# Estimates from a network trained on simulations

amorphous Ti61In31Zr8 oxide; ML-r2SCAN+rVV10 (remark: a learned potential made the glass); mass per unit volume 4.99 g/cm^3
amorphous Co-B-Lu-Si (22 at.% B, 17 at.% Lu and 16 at.% Si, balance Co); ML-r²SCAN (remark: a learned potential made the glass); mass per unit volume 8.69 g/cm^3
amorphous Al86Ta14 oxide; ML-r2SCAN+rVV10 (remark: a learned potential made the glass); mass per unit volume 4.24 g/cm^3
amorphous S28Ge10Te62; ML-r2SCAN+rVV10 (remark: a learned potential made the glass); mass per unit volume 4.81 g/cm^3
amorphous Pd79Ba21 oxide; ML-r2SCAN+rVV10 (remark: a learned potential made the glass); mass per unit volume 5.85 g/cm^3
amorphous Si65La33B2 oxide; ML-r2SCAN+rVV10 (remark: a learned potential made the glass); mass per unit volume 3.86 g/cm^3
amorphous silicon lithium boron oxide (Li/(Si+Li+B) = 0.23, B/(Si+Li+B) = 0.16); ML-r2SCAN+rVV10 (remark: a learned potential made the glass); mass per unit volume 2.22 g/cm^3
amorphous Te-Pb (7 at.% Pb, balance Te); ML-r2SCAN+rVV10 (remark: a learned potential made the glass); mass per unit volume 5.94 g/cm^3
amorphous aluminum boron silicon oxide (Al0.85B0.1Si0.05O1.525); ML-r2SCAN+rVV10 (remark: a learned potential made the glass); mass per unit volume 3.04 g/cm^3
amorphous As-Se-Sb-B (24 at.% Se, 15 at.% Sb and 12 at.% B, balance As); ML-r2SCAN+rVV10 (remark: a learned potential made the glass); mass per unit volume 4.77 g/cm^3
amorphous As39Sb24Si37; ML-r2SCAN+rVV10 (remark: a learned potential made the glass); mass per unit volume 4.53 g/cm^3
amorphous As-Se (45 at.% Se, balance As); ML-r2SCAN+rVV10 (remark: a learned potential made the glass); mass per unit volume 4.48 g/cm^3